Estimated by a model fitted to DFT

Q: What does ML-r2SCAN+rVV10 give for the Imm2 copper germanium telluride (121)/P63/mmc trititanium aluminide (10-10) interface?
A: The interface separation energy is 2.99 J/m2.

Q: What does ML-r2SCAN+rVV10 give for the P63/mmc titanium(0001)/I4/mcm Nb5Ge3(101) interface?
A: The interface separation energy is 4.42 J/m2.

Task: estimate the ML-r2SCAN+rVV10 result for the Pm-3m Cu3Au(100)/P63/mmc Ta3AlC2(0001) interface.
Answer: interface separation energy 4.61 J/m2

Task: estimate the ML-r2SCAN+rVV10 result for R32 Ni3S2(01-12) on I41/amd Sn(110).
Answer: interface separation energy 2.07 J/m2

Q: What does ML-r2SCAN+rVV10 give for Fd-3m TiW(100) [bcc (100)] on Pm-3m TiTc(110)?
A: The interface separation energy is 4.58 J/m2.

Task: estimate the ML-r2SCAN+rVV10 result for the P4/mmm CoPt(100)/R3m indium monoselenide (0001) interface (remark: this method failed a lab check: work of separation).
Answer: interface separation energy 1.12 J/m2

Task: estimate the ML-r2SCAN+rVV10 result for the Pm-3m MgPd(111)/Pm-3m praseodymium hexaboride (111) interface.
Answer: interface separation energy 2.01 J/m2

Task: estimate the ML-r2SCAN+rVV10 result for the I41/amd yttrium disilicide (001)/Pm-3m Ca3PN(110) interface (remark: this method failed a lab check: work of separation).
Answer: interface separation energy 1 J/m2

Task: estimate the ML-r2SCAN+rVV10 result for the F-43m aluminum arsenide (110)/Fm-3m barium magnesium tungstate (100) interface.
Answer: interface separation energy 1.08 J/m2

Task: estimate the ML-r2SCAN+rVV10 result for the Fd-3m ZrMo2(110)/P4/mmm titanium aluminide (110) interface.
Answer: interface separation energy 3.65 J/m2

Task: estimate the ML-r2SCAN+rVV10 result for the interface between scandium(0001) and Mo-terminated trimolybdenum silicide (001) (A15 type) (remark: this method has passed no lab check, and failed one on pairs that react).
Answer: work of interfacial separation per unit area 3.56 J/m2

Q: What does ML-r2SCAN+rVV10 give for the Pm-3m PdCu3(100)/Pa-3 magnesium ditelluride (100) interface (remark: this method failed a lab check: work of separation)?
A: The interface separation energy is 1.42 J/m2.